Learned estimates of DFT results.

According to ML-r2SCAN with HSE06 band edges, the Hf5Si3–6H-SiC(0001) interface (remark: this method failed a lab check) has an n-type barrier height of 0.74 eV.
According to ML-r2SCAN with HSE06 band edges, the Y5Si3–6H-SiC(000-1) interface (remark: this method failed a lab check) has an n-type barrier height of 1.73 eV.
According to ML-r2SCAN with HSE06 band edges, the Ti2AlC–zinc oxide (0001) interface (remark: this method failed a lab check) has an n-type barrier height of -0.58 eV.
At the ML-r2SCAN with HSE06 band edges level, the TaIr–Cd2SeTe(110) interface (remark: this method failed a lab check) shows an n-type barrier height of -0.29 eV.